Compound & Symmetry & System & Functional & Remark & Result \\
\hline
SrHf0.5Ti0.5O3/BaTiO3 on LaInO3(001) & - & - & an ML model of a dielectric-dependent hybrid + SOC & this method failed a lab check & CBM of the second layer relative to the first layer -1.0 eV \\
orthorhombic Ag$_2$ZnSiSe$_4$ & Pmn2$_1$, orthorhombic & Ag-on-Zn antisite, in the growth environment that most promotes this defect & ML-r²SCAN+rVV10 with HSE06 band edges & further charges may be stable & ΔH$_f$ (E$_F$ = E$_{VBM}$ + E$_g$/2) -0.1 eV \\
1L HfS$_2$ on a NbSe$_2$ electrode & - & - & ML-r²SCAN+rVV10 & - & unrelaxed interfacial cleavage energy 0.3 J m⁻² \\
P2O3(SeO4)2 & C2/c & Ge on P's site & ML-r²SCAN with HSE06 band edges & further charges may be stable & E(0/+) - E$_{VBM}$ 1.1 eV \\
rhombohedral Bi$_2$Te$_2$Se & R$\bar{3}$m, rhombohedral & interstitial F & an ML model of the study of a defect (r²SCAN+rVV10, against HSE06's band edges) & further charges may be stable & defect formation energy (DFE) with E$_F$ at the center of the band gap, under defect-favoring growth conditions 1.0 eV \\
tetragonal Sn (elemental tin) & I4$_1$/amd, tetragonal & dilute Ca dopant & ML-r²SCAN & - & dissolution energy from the elemental solute -1.1 eV \\
monoclinic Sr$_3$Cu$_4$Zn$_7$ & C2/m, monoclinic & - & ML-r²SCAN & - & estimated VBM–CBM gap 0.0 eV \\
tetragonal Si$_2$H$_6$Se(102) surface & P4$_3$2$_1$2, tetragonal & - & ML-r²SCAN+rVV10 & - & surface energy 0.1 J m⁻² \\